Surrogate-model predictions

cubic LuPd(110)/tetragonal SnO2(101) interface by ML-predicted r2SCAN+rVV10 (remark: this method failed a lab check: work of separation) -> interfacial work of separation 3.49 J/m^2
β-Mo2N(001)/β′-NbRu(101) interface by ML-predicted r2SCAN+rVV10 -> interfacial work of separation 4.47 J/m^2
tetragonal CuGaSe2(101)/trigonal ThCu2P2(0001) interface by ML-predicted r2SCAN+rVV10 -> interfacial work of separation 0.71 J/m^2
I41/amd ThSiO4(110) on Cmc21 Si2N2O(100) by ML-predicted r2SCAN+rVV10 -> interfacial work of separation 2.5 J/m^2
C15 YPt2(100)/orthorhombic ZnGeN2(010) interface by ML-predicted r2SCAN+rVV10 (remark: this method failed a lab check: work of separation) -> interfacial work of separation 2.73 J/m^2
tetragonal TiH2(101)/rhombohedral Ti8C5(0001) interface by ML-predicted r2SCAN+rVV10 -> interfacial work of separation 4.14 J/m^2
hexagonal YB2(10-11)/orthorhombic InOF(011) interface by ML-predicted r2SCAN+rVV10 (remark: this method failed a lab check: work of separation) -> interfacial work of separation 2.6 J/m^2
Pm-3m ScRh3(100) on P42/nmc HfO2(001) by ML-predicted r2SCAN+rVV10 (remark: this method failed a lab check: work of separation) -> interfacial work of separation 2.13 J/m^2
cubic BAs(110)/tetragonal BaTiO3(110) interface by ML-predicted r2SCAN+rVV10 -> interfacial work of separation 1.55 J/m^2
rhombohedral AlF3(01-12)/perovskite NdScO3(001) interface by ML-predicted r2SCAN+rVV10 -> interfacial work of separation 1.26 J/m^2
Cmcm CaAg(111) on C2/m Ni3Sn4(001) by ML-predicted r2SCAN+rVV10 -> interfacial work of separation 1.79 J/m^2
hexagonal TaS2(0001)/trigonal CuScS2(11-20) interface by ML-predicted r2SCAN+rVV10 (remark: this method failed a lab check: work of separation) -> interfacial work of separation 0.55 J/m^2
R-3m B6P(10-11) on Fd-3m MgRh2O4(110) by ML-predicted r2SCAN+rVV10 -> interfacial work of separation 3.6 J/m^2
fcc Al(111)/fcc Rh(110) interface by ML-predicted r2SCAN+rVV10 -> interfacial work of separation 5.37 J/m^2
orthorhombic ThS2(100)/cubic TlBr(110) interface by ML-predicted r2SCAN+rVV10 -> interfacial work of separation 0.5 J/m^2
hexagonal NiSb(10-11)/tetragonal BaHfN2(001) interface by ML-predicted r2SCAN+rVV10 (remark: this method failed a lab check: work of separation) -> interfacial work of separation 1.44 J/m^2
1T-PdTe2(0001)/MAX-phase Ti2AlN(0001) interface by ML-predicted r2SCAN+rVV10 -> interfacial work of separation 3.02 J/m^2
Pb(001) on TaN-ended Ta2N(10−11) (ε-Fe2N structure) by ML-predicted r2SCAN+rVV10 (remark: this method has passed no lab check, and failed one on pairs that react) -> interfacial work of separation 1.53 J/m^2
cubic Nb3Ge(100)/monoclinic HfO2(10-1) interface by ML-predicted r2SCAN+rVV10 (remark: this method failed a lab check: work of separation) -> interfacial work of separation 2.55 J/m^2
bcc Li(110)/tetragonal Sr2TiO4(001) interface by ML-predicted r2SCAN+rVV10 (remark: this method failed a lab check: work of separation) -> interfacial work of separation 0.93 J/m^2
K(110)/M′-fergusonite-structured YTaO4(−111) interface by ML-predicted r2SCAN+rVV10 (remark: this method failed a lab check: a work of adhesion's change between two substrates) -> interfacial work of separation 0.61 J/m^2
fcc Pt(111)/fcc Pb(111) interface by ML-predicted r2SCAN+rVV10 -> interfacial work of separation 2.97 J/m^2
hexagonal LaSeF(10-12)/scheelite-type CaZnF4(101) interface by ML-predicted r2SCAN+rVV10 -> interfacial work of separation 1.18 J/m^2
tetragonal BaTiO3(100)/orthorhombic La2TiO5(100) interface by ML-predicted r2SCAN+rVV10 -> interfacial work of separation 2.06 J/m^2